Surrogate-model predictions

With ML-r²SCAN+rVV10, we obtain for P63/mmc Ta4AlC3(0001) on Im-3 IrSb3(110) (remark: this method failed a lab check: work of separation) a work of separation of 2.98 J/m^2.